Surrogate-model predictions

Crystal; Symmetry; Case; Theory; Remark; Result
4H-SiC; P63mc; Ge_Si substitutional defect with the Ti-on-C substitution as its nearest neighbour; estimated HSE06; shallow levels aren't counted; ε(+2/+1) referenced to the valence band edge 0.48 eV
HfO2; P21/c; Cd on Hf moving with a neighbouring V_Hf with charge -6, monoclinic; surrogate r2SCAN; -; diffusion barrier 2.44 eV
β-Ga2O3; -; nearest-neighbor pair of a V_O vacancy and sodium at a gallium site; ML-estimated HSE06; -; neutral binding energy 5.47 eV
diamond cubic Si; Fd-3m; complex of a C_i interstitial and a Li atom at an interstitial site; surrogate HSE06; shallow levels aren't counted; ε(0/-1) above the valence band maximum 1.05 eV
sapphire (Al2O3); -; Li interstitial paired with a single Al interstitial at nearest-neighbour distance; surrogate HSE06; shallow levels aren't counted; 0/-2 ionization level above the VBM 8.08 eV
monoclinic ZrO2; P21/c; complex of the oxygen vacancy and a manganese interstitial; estimated HSE06; -; complex binding energy, v_O(0) + Mn_i(0) → v_O–Mn_i(0) 1.05 eV